The following values are all machine-learning estimates of the named functional's results, rather than calculations or measurements. Some random noise has been added.

Entry for an interface holding C at a coverage of 0.44 ML between CuAu(101) and SiC(11-20) (4H type) (remark: not checked against measurements): surrogate r2SCAN relaxed interfacial work of separation = about 1.64 J m⁻².
For the Ru_i–Mn_i center in 2H-MoS2, we find the surrogate HSE06 E_bind (positive means attraction) for neutral pair from neutral constituents to be 1.5 eV.
At the surrogate HSE06 level, the binding energy (positive if they attract) (between neutral defects) for the Ca_Cd–Hf_i complex in CdTe is 0.49 eV.
With surrogate r²SCAN+rVV10, the separation energy per unit area (after relaxation, impurity kept on the side that minimizes the energy) for the Cd(0001)/B-terminated aluminium diboride-structured AlB2(0001) interface with 9.2 atoms of S per square nanometre (remark: this method has passed no lab check, and failed one on pairs that react) is 0.37 J m⁻².
In the case of Mg(0001) in contact with FeB-structured TiB(101) across an interface containing 9.5e14 F atoms per square centimetre (remark: not checked against measurements), the relaxed interfacial work of separation from surrogate r2SCAN is about 2.0 J m⁻².
Applied to a single Cr interstitial in the interfacial region of Ca/Si(100) (remark: an idealized interface), surrogate r2SCAN gives the segregation energy per dopant atom as about -1.7 eV.
The short answer is that the surrogate r2SCAN dopant segregation energy for a single S interstitial at the interface of BaSi on Ge(111) (remark: an idealized interface) is about -3.71 eV.
We report the surrogate HSE06 incremental interstitial binding energy for interstitial Cu attached to a single Be2V defect in Si (elemental silicon) (remark: all defects neutral) as 2.40 eV.
The short answer is that the surrogate r2SCAN segregation energy (negative when the best interface site is more stable than a site inside the semiconductor) for the Te-on-Si substitution placed at the LaSe-on-SiGe(100) interface (remark: an idealized interface) is about -2.03 eV.
[surrogate r2SCAN] The solute segregation energy (energy with the dopant at its preferred interface site less that with it in the semiconductor) for the Na interstitial at an interface site in the TiAl3/Si(111) stack (remark: an idealized interface) is -1.8 eV.
With exchange and correlation described by surrogate r2SCAN, the relaxed separation energy per unit area for Al(001) bonded to Al2O3(0001) (corundum type) with 9.2e14 C atoms per square centimetre in between (remark: not checked against measurements) is 0.5 J m⁻².
We consider Rh(111) deposited over Zr at a dose of 7.3e14 cm^-2 on olivine-structured BeAl2O4(100) (remark: not checked against measurements), for which the surrogate r2SCAN relaxed interfacial work of separation is 3.3 J m⁻².
Here the relaxed adhesion energy (work per area to split the interface, minimized over which surface keeps the impurity) for the Pt(111)/wurtzite-structured ZnO(10-10) junction incorporating O at a dose of 9.0e14 cm^-2 (remark: this method failed a lab check: a work of adhesion's change between two substrates) is given by surrogate r²SCAN+rVV10 as about 1.1 J m⁻².
Turning to MnP-structured IrSi(011) coated with Ru(0001), with S at an areal density of 5.8 nm^-2 at the boundary (remark: not checked against measurements), the surrogate r2SCAN separation energy per unit area (after relaxation, impurity kept on the side that minimizes the energy) amounts to 0.9 J m⁻².
